Approximate values: calculated results with some random noise added.

Using approximate r²SCAN, we find that the diffusivity activation energy E_A for vanadium migration by the vacancy mechanism in Ta (Im-3m, bcc, on Ta's site, paired with a vacancy of Ta) is 4.00 eV.
Checked the approximate r²SCAN diffusivity activation energy E_A for Cu migration by the vacancy mechanism in Ir (Fm-3m, fcc, on Ir's site, paired with a vacancy of Ir) and got about 4.0 eV.
With exchange and correlation described by approximate r²SCAN, the diffusivity activation energy E_A for Co migration by the vacancy mechanism in Ag (Fm-3m, fcc, on Ag's site, paired with a vacancy of Ag) is about 1.36 eV.
Note on Ti migration by the vacancy mechanism in Nb (Im-3m, bcc, on Nb's site, paired with a vacancy of Nb): diffusivity activation energy E_A with approximate r²SCAN is 3.19 eV.
For the diffusivity activation energy E_A for Ru migration by the vacancy mechanism in Ta (Im-3m, bcc, on Ta's site, paired with a vacancy of Ta), the approximate r²SCAN value is 4.83 eV.
Our approximate r²SCAN estimate of the diffusivity activation energy E_A for vanadium migration by the vacancy mechanism in Au (Fm-3m, fcc, on Au's site, paired with a vacancy of Au) is 1.16 eV.
In the approximate r²SCAN description of the gallium–vacancy pair moving on the copper sublattice in cubic Cu (Fm-3m, fcc), the diffusivity activation energy E_A is 1.85 eV.
Here the diffusivity activation energy E_A for the tantalum–vacancy pair moving on the ruthenium sublattice in hexagonal Ru (P63/mmc, hcp) is given by approximate r²SCAN as about 5.5 eV.
Here the diffusivity activation energy E_A for Sn migration by the vacancy mechanism in Ru (P63/mmc, hcp, on Ru's site, paired with a vacancy of Ru) is given by approximate r²SCAN as about 4.8 eV.
For the molybdenum–vacancy pair moving on the tungsten sublattice in cubic W (Im-3m, bcc), the diffusivity activation energy E_A expected from approximate r²SCAN is 5.74 eV.
Applied to the titanium–vacancy pair moving on the ruthenium sublattice in hexagonal Ru (P63/mmc, hcp), approximate r²SCAN gives the diffusivity activation energy E_A as about 4.79 eV.
[approximate r²SCAN] The diffusivity activation energy E_A for the gold–vacancy pair moving on the silver sublattice in cubic Ag (Fm-3m, fcc) is about 1.81 eV.
This section concerns the zinc–vacancy pair moving on the cobalt sublattice in hexagonal Co (P63/mmc, hcp), whose diffusivity activation energy E_A in approximate r²SCAN is 2.58 eV.
At the approximate r²SCAN level, the diffusivity activation energy E_A for the titanium–vacancy pair moving on the gold sublattice in cubic Au (Fm-3m, fcc) is about 1.63 eV.
When the germanium–vacancy pair moving on the copper sublattice in cubic Cu (Fm-3m, fcc) is treated with approximate r²SCAN, the diffusivity activation energy E_A is 1.9 eV.
